Rough figures, taken from calculations and perturbed at random

Q: What does approximate HSE06 give for Pt substituting for Si paired with a S_Si substitution in diamond cubic Si (Fd-3m)?
A: The (0/-2) level measured from the valence band maximum is 1.06 eV.